Approximate values: calculated results with some random noise added.

As for silicon-site phosphorus next to a silicon vacancy in 4H-silicon carbide (remark: P_Si–v_Si can rearrange into a lower defect; v_Si can rearrange into a lower defect), the Eb for neutral pair from neutral constituents (positive = bound) with approximate HSE06 hybrid DFT comes out at 2.10 eV.
In the case of aluminum-site zinc next to copper in an interstitial position in alpha-aluminium oxide (R-3c, #167) (remark: Zn_Al–Cu_i can rearrange into a lower defect), the Eb for neutral pair from neutral constituents (positive = bound) from approximate HSE06 hybrid DFT is about 7.09 eV.
The approximate HSE06 hybrid DFT number for the Eb for neutral pair from neutral constituents (positive = bound) of oxygen-site carbon next to gallium-site zirconium in β-gallia (C2/m, #12) is 0.38 eV.
For oxygen-site carbon next to silicon-site magnesium in low quartz (silicon dioxide) (remark: the host may rearrange around Mg_Si(0)), approximate HSE06 hybrid DFT gives the Eb for neutral pair from neutral constituents (positive = bound) as about 5.12 eV.
With approximate HSE06 hybrid DFT, the Eb for neutral pair from neutral constituents (positive = bound) for silicon-site scandium next to fluorine in an interstitial position in 4H-silicon carbide (P63mc, #186) is 2.79 eV.
Question: For tin-site gallium next to a tin vacancy in romarchite (stannous oxide), what is the Eb for neutral pair from neutral constituents (positive = bound) in approximate HSE06 hybrid DFT? Answer: 1.31 eV.
Question: For arsenic-site oxygen next to an arsenic vacancy in gallium(III) arsenide (GaAs) (remark: the host may rearrange around O_As–v_As(0); O_As–v_As can rearrange into a lower defect; v_As can rearrange into a lower defect), what is the Eb for neutral pair from neutral constituents (positive = bound) in approximate HSE06 hybrid DFT? Answer: 1.7 eV.
Here the Eb for neutral pair from neutral constituents (positive = bound) for S on As's site next to Zn on Ga's site in zinc-blende GaAs (F-43m) is given by approximate HSE06 hybrid DFT as 2.09 eV.
For S on O's site next to a vacancy of Hf in monoclinic HfO2 (P21/c) (remark: S_O–v_Hf(0) can rearrange into a lower defect; S_O–v_Hf can rearrange into a lower defect; the host may rearrange around v_Hf(0)), the approximate HSE06 hybrid DFT Eb for neutral pair from neutral constituents (positive = bound) is about 7.3 eV.
Estimated Eb for neutral pair from neutral constituents (positive = bound) for nitrogen-site oxygen next to aluminum-site scandium in aluminum nitride (AlN) (approximate HSE06 hybrid DFT): about 0.8 eV.
Our approximate HSE06 hybrid DFT estimate of the Eb for neutral pair from neutral constituents (positive = bound) for an aluminum-vacancy complex in germanium (Ge) (remark: Al_Ge–v_Ge(-2) may not be converged) is 0.90 eV.
For Be on B's site next to interstitial H in BN (F-43m), approximate HSE06 hybrid DFT gives the Eb for neutral pair from neutral constituents (positive = bound) as about 5.74 eV.
For the Eb for neutral pair from neutral constituents (positive = bound) of zirconium-site scandium next to fluorine in an interstitial position in baddeleyite (zirconium oxide) (remark: Sc_Zr–F_i(0) can rearrange into a lower defect; the host may rearrange around Sc_Zr–F_i(0); Sc_Zr–F_i can rearrange into a lower defect; the host may rearrange around F_i(0); F_i can rearrange into a lower defect), approximate HSE06 hybrid DFT yields 0.95 eV.
